ML-r2SCAN+D3 predicts that amorphous phosphorus-tellurium-selenium (48 at.% P, 13 at.% Te and 39 at.% Se) (remark: a learned potential made the glass) has a predicted electronic gap not counting tail states of 1.42 eV.
ML-HSE06 gives a-Si24.4La11.2Ta3.1O36.7N24.5 (remark: a learned potential made the glass) a predicted electronic gap counting tail states of 3.97 eV.